Calculated results with some random noise added

formula  space group  system  method  remark  result
HfZrO4  Pc  nearest-neighbour pair of Mg at a site normally held by Hf and the Mg-on-Hf substitution, an ordered alloy  approximate HSE06  the host may rearrange around Mg_Hf–Mg_Hf(0); the host may rearrange around Mg_Hf–Mg_Hf(-2)  0/-2 ionization level above the VBM 1.34 eV
bixbyite In2O3  Ia-3  Hf on In's site next to Ti on In's site  approximate HSE06  -  pair binding energy for a Fermi level at mid-gap -0.51 eV
InGaZnO4  P2/m  Mg_Zn-V_In pair, an ordered alloy  approximate HSE06  the host may rearrange around Mg_Zn–v_In(0); Mg_Zn–v_In(-2) can rearrange into a lower defect; Mg_Zn–v_In can rearrange into a lower defect  transition level above valence band (0/-2) 1.06 eV
monoclinic HfO2  -  complex of Sc occupying one Hf site and Nb on the Hf sublattice at nearest-neighbour separation  approximate HSE06  -  reaction energy gain for Nb_Hf(0) + Sc_Hf(-1) → Nb_Hf–Sc_Hf(-1) 0.21 eV
α-quartz SiO2  P3221  As on Si's site next to Ga on Si's site  approximate HSE06  -  binding energy for all-neutral constituents 4.54 eV
Y2O3  Ia-3  Zr on Y moving with a neighbouring V_Y carrying total charge -2, bixbyite  approximate r2SCAN  -  hopping barrier for long-range diffusion (in all three dimensions) 3.25 eV
h-BN  P63/mmc  Al-on-B substitution next to the B_N substitutional defect  approximate HSE06  -  binding energy with pair and constituents neutral 0.53 eV
wurtzite AlN  P63mc  Ga on Al's site next to Zn on Al's site  approximate HSE06  -  transition level for 0/-1 relative to the VBM 0.76 eV
sapphire (Al2O3)  -  complex of C at a site normally held by O and the C_O substitutional defect at nearest-neighbour separation  approximate HSE06  C_O–C_O(+6) may not be converged; C_O–C_O(+4) may not be converged; the host may rearrange around C_O–C_O(+4); a level of C_O–C_O may be missing  ε(+6/+4) measured down from the conduction band edge 7.77 eV
rhombohedral perovskite LaAlO3  -  vacancy on the Al site  approximate HSE06  the host may rearrange around v_Al(+2); the host may rearrange around v_Al(+1); a lower state of v_Al(+2) may be missing  position of the +2/+1 level above the VBM 0.91 eV
wurtzite GaN  -  P_N-N_i pair  approximate HSE06  -  ε(0/-1) referenced to the valence band edge 3.28 eV
C  Fd-3m  single Sn atom replacing C and an interstitial H atom on neighbouring sites  approximate HSE06  -  transition level above valence band (+1/0) 2.85 eV
sinoite (Si2N2O)  -  O_N substitution next to a vacancy on the Si site  approximate HSE06  O_N–v_Si(-3) may not be converged; O_N–v_Si can rearrange into a lower defect; some electrons of O_N(-3) may be the host's own; v_Si(-4) may not be converged; v_Si can rearrange into a lower defect  binding energy (positive if they attract) (Fermi level at the conduction band's bottom) 0.43 eV
4H-SiC  -  vacancy of C next to a vacancy of Si  approximate HSE06  -  0/-1 ionization level above the VBM 2.09 eV
cubic CaF2  -  nearest-neighbor pair of the Ca vacancy and Na in place of one Ca atom  approximate HSE06  the host may rearrange around Na_Ca–v_Ca(0); the host may rearrange around v_Ca(0)  neutral complex dissociation energy 0.95 eV
rock-salt MgO  -  Al_Mg-V_O pair  approximate HSE06  -  binding energy (positive if they attract) (Al_Mg(+1) + v_O(+2) → Al_Mg–v_O(+3)) -0.7 eV
zinc-blende ZnS  -  missing S atom beside Cl on the S site  approximate HSE06  -  stabilization energy of the pair in Cl_S(+1) + v_S(+2) → Cl_S–v_S(+3) -0.95 eV
baddeleyite (ZrO2)  -  La on the Zr sublattice and substitutional Nb on the Zr site on neighbouring sites  approximate HSE06  -  +1/0 ionization level above the VBM 0.68 eV
monoclinic Ga2O3  -  Be on the Ga sublattice as a nearest neighbour of N at a site normally held by O  approximate HSE06  -  Fermi-level-dependent binding energy at mid-gap -0.33 eV
ZB InP  -  complex of a C_P substitution and phosphorus in place of one indium atom  approximate HSE06  -  reaction energy gain for C_P(-1) + P_In(+2) → C_P–P_In(+1) 0.87 eV
beta-Si3N4  P63/m  vacancy of Si next to interstitial O  approximate HSE06  v_Si–O_i(-2) can rearrange into a lower defect; v_Si–O_i can rearrange into a lower defect  -2/-3 level, VBM-referenced 3.16 eV
silicon  -  Au atom occupying a Si site next to interstitial Fe  approximate HSE06  -  binding energy evaluated at mid-gap 1.08 eV
hexagonal La2O3  -  vacant La site adjacent to one N atom in place of a host O atom  approximate HSE06  N_O–v_La(+4) may not be converged  transition level above valence band (+4/+2) 1.45 eV
alpha-quartz GeO2  -  Hf atom occupying a Ge site next to Hf in place of one Ge atom  approximate HSE06  -  binding energy (positive if they attract) (Hf_Ge(0) + Hf_Ge(+1) → Hf_Ge–Hf_Ge(+1)) 0.45 eV
rutile SnO2  -  N_O-V_O complex  approximate HSE06  -  stabilization energy of the pair in N_O(0) + v_O(+2) → N_O–v_O(+2) 0.36 eV
zinc-blende GaAs  F-43m  Ga on the As sublattice next to the Ga-on-As substitution  approximate HSE06  -  +2/+1 charge-state transition energy above the VBM -0.15 eV